Neural-network predictions for real and hypothetical materials:

- Ag2BeSnTe3Se (Cm), (010) slab: an ML model of the study of adsorption in HSE06 (starting from r²SCAN+rVV10's structures) adsorption energy of C by HSE06 4.63 eV
- K (110)/CeO2 (110) stack: ML-r²SCAN+rVV10 with HSE06 band edges electron barrier 0.71 eV
- Au5InAl2 (Cmmm), (221) slab: ML-DFT-r2SCAN surface energy 0.70 J/m²
- KRu2In9 (P6/mmm): ML-DFT-r2SCAN shear modulus 29.1 GPa
- GaSb/Ga0.1875Al0.8125Sb heterojunction, coherently strained to (001)-oriented Al0.6875Ga0.3125Sb: ML-HSE06 + spin-orbit coupling (remark: this method failed a lab check) electron barrier from the first layer into the second 0.52 eV
- In0.5Ga0.5P/In0.75Al0.25P on Si0.0625Ge0.9375(110): ML-HSE06 + spin-orbit coupling (remark: this method failed a lab check) electron barrier from the first layer into the second -0.04 eV
- Rb2BaMo6Cl18 (R-3), 300 K: ML-DFT-r2SCAN isotopically pure lattice thermal conductivity 0.38 W/(m K)
- amorphous Al50Ti21La20Sr9 oxynitride with 42% N: ML-DFT-r2SCAN (remark: a learned potential made the glass) static dielectric constant 16.6